Surrogate-model predictions

monoclinic IGZO (InGaZnO$_4$) in P2/m, niobium substitutional on gallium adjacent to a tantalum substitutional on zinc, ordered mixed crystal / ML-estimated HSE / pair binding energy (E$_F$ at the VBM, isolated defects minus complex): -1.4 eV
ceria (CeO2) in Fm-3m, Ce on O's site next to F on O's site / ML-predicted HSE / pair binding energy (Ce$_{\mathrm{O}}$[0] + F$_{\mathrm{O}}$[+] → (Ce$_{\mathrm{O}}$-F$_{\mathrm{O}}$)[+], isolated defects minus complex): 0.51 eV